Machine-learning estimates, not calculations

crystal & space group & system & theory & result \\
\hline
polar orthorhombic HfO$_{2}$ & Pca2$_{1}$ & pair made of an indium-for-hafnium substitution and a lutetium-for-hafnium substitution & estimated hybrid DFT (HSE06) & pairing energy (neutral defects, positive = bound) 0.79 eV \\
bixbyite Sc$_{2}$O$_{3}$ & Ia$\bar{3}$ & diffusion of interstitial hafnium, q=+4 & estimated DFT (r2SCAN) & migration barrier 2.17 eV \\